Surrogate-model predictions

crystal & symmetry & system & functional & remark & result \\
\hline
diamond cubic Si & Fd-3m, No. 227 & oxygen-lutetium pair (OSi–LuSi) & ML-predicted DFT-HSE06 & - & binding energy (positive if they attract) (Lu_Si(0) + O_Si(+1) → Lu_Si–O_Si(+1)) 2.65 eV \\
monoclinic ZrO$_2$ & - & copper-silicon pair (Cu$_{i}$–Si$_{Zr}$) & estimated DFT-HSE06 & shallow levels aren't counted & transition level above valence band (+3/+2) 0.53 eV \\
cubic Sc$_2$O$_3$ & Ia-3, No. 206 & nitrogen-lutetium pair (NO–LuSc) & surrogate DFT-HSE06 & - & binding energy (positive if they attract) (between neutral defects) -0.02 eV \\
monoclinic HfO2 & P21/c & interstitial Hf next to interstitial O & surrogate DFT-HSE06 & shallow levels aren't counted & transition level below conduction band (+2/+1) 1.66 eV \\
α-Al$_2$O$_3$ & - & chlorine-carbon pair (Cl$_{i}$–C$_{O}$) & ML-estimated DFT-HSE06 & - & binding energy (positive if they attract) (C_O(+6) + Cl_i(+1) → C_O–Cl_i(+7)) -1.08 eV \\
4H-SiC & P63mc & Si on C's site next to interstitial Cu & ML-estimated DFT-HSE06 & - & binding energy (positive if they attract) (Si_C(0) + Cu_i(+1) → Si_C–Cu_i(+1)) 0.46 eV \\
beta-Ga$_2$O$_3$ & C2/m, No. 12 & oxygen-scandium pair (O$_{i}$–Sc$_{Ga}$) & ML-estimated DFT-HSE06 & - & binding energy (positive if they attract) (Fermi level at mid-gap) 0.37 eV \\
bixbyite Y$_2$O$_3$ & - & interstitial palladium diffusion, q = +1 & ML-predicted DFT-HSE06 & - & migration barrier 0.9 eV \\
wurtzite GaN & P6$_3$mc, No. 186 & chromium-germanium pair (Cr$_{i}$–Ge$_{Ga}$) & surrogate DFT-HSE06 & shallow levels aren't counted & transition level above valence band (+4/+3) 0.09 eV \\
rutile (TiO$_2$) & - & nickel-barium pair (Ni$_{i}$–Ba$_{Ti}$) & ML-predicted DFT-HSE06 & shallow levels aren't counted & transition level above valence band (-1/-2) 2.83 eV \\
bixbyite In$_2$O$_3$ & - & interstitial nickel diffusion, q = +3 & ML-DFT-r2SCAN & - & migration barrier 1.12 eV \\
InGaZnO4 & P2/m & Y on In's site next to interstitial Ga, an ordered alloy & estimated DFT-HSE06 & shallow levels aren't counted & transition level above valence band (+3/+1) 2.66 eV \\
zinc blende SiGe & F-43m, No. 216 & phosphorus-oxygen pair (PGe–OGe), chemically ordered alloy & ML-estimated DFT-HSE06 & - & binding energy (positive if they attract) (between neutral defects) 0.84 eV \\
alpha-quartz GeO$_2$ & P3$_1$21, No. 152 & nickel-hafnium pair (Ni$_{i}$–Hf$_{Ge}$) & ML-DFT-HSE06 & - & binding energy (positive if they attract) (Hf_Ge(0) + Ni_i(+2) → Hf_Ge–Ni_i(+2)) 0.28 eV \\
zinc blende InP & - & tantalum-germanium pair (TaIn–GeIn) & ML-estimated DFT-HSE06 & shallow levels aren't counted & transition level above valence band (+3/+2) 0.7 eV \\
HfZrO$_4$ & Pc, No. 7 & manganese-lanthanum pair (MnHf–LaHf), chemically ordered alloy & surrogate DFT-HSE06 & shallow levels aren't counted & transition level above valence band (+2/+1) 0.59 eV \\